A fitted model's guesses for possibly hypothetical materials (not first-principles results).

CuRhZr<sub>6</sub> (101) in P4/mmm / ML-r²SCAN / work function: 3.50 eV
Rh<sub>5</sub>Y (21-31) in P6/mmm / ML-r²SCAN / work function: 4.38 eV
CuSc<sub>2</sub>Se<sub>4</sub> (331) in Fd-3m / ML-rev-vdW-DF2 / work function: 5.47 eV
As<sub>2</sub>C<sub>3</sub>Ta<sub>4</sub> (10-11) in P-3m1 / ML-r²SCAN / work function: 4.38 eV
Ga<sub>2</sub>ScY<sub>6</sub> (100) in Immm / ML-r²SCAN / work function: 3.06 eV
CdEr<sub>2</sub>Os (221) in P4/mmm / ML-r2SCAN+rVV10 / work function: 3.40 eV
Zr5TaGa4 in P4/m, (310) surface / ML-r2SCAN+rVV10 / work function: 4.02 eV
C<sub>4</sub>Co<sub>2</sub>Hg<sub>2</sub>Ta<sub>3</sub> (0001) in P-3m1 / ML-r²SCAN / work function: 4.50 eV
Nb4Ni3 in P6/mmm, (21-30) surface / ML-r²SCAN / work function: 4.12 eV
Ca2SnN in Cmcm, (001) surface / ML-r²SCAN / work function: 3.27 eV
Ba<sub>2</sub>In<sub>3</sub>Sn (011) in Fmmm / ML-r²SCAN / work function: 2.86 eV
Pd<sub>2</sub>Y<sub>3</sub> (001) in P4/mbm / ML-r²SCAN / work function: 3.11 eV